Surrogate-model predictions

compound & method & remark & interface separation energy [J/m^2] \\
\hline
GeF$_2$(011)/CaBr$_2$(110) stack & ML-estimated r²SCAN+rVV10 & - & 0.42 \\
PtCoO$_2$(0001)/ScB$_{12}$(110) stack & ML-estimated r²SCAN+rVV10 & - & 5.52 \\
Hf$_2$S(0001)/TiSe$_2$(0001) stack & ML-estimated r²SCAN+rVV10 & - & 2.59 \\
P63/mmc V2AlC(0001) on Pm-3m TiRe(110) & ML-estimated r²SCAN+rVV10 & - & 6.07 \\
Cmcm YGe3(010) on Pnma SrHfO3(101) & ML-estimated r²SCAN+rVV10 & this method failed a lab check: work of separation & 2.42 \\
F-43m GaAs(110) on I4/mcm AgAuF4(110) & ML-estimated r²SCAN+rVV10 & - & 0.78 \\
InGaP$_2$(112) [zincblende (110)]/CdP$_2$(100) stack & ML-estimated r²SCAN+rVV10 & - & 1 \\
Cr$_5$B$_3$(001)/Ti$_6$Ge$_5$(010) stack & ML-estimated r²SCAN+rVV10 & - & 4.87 \\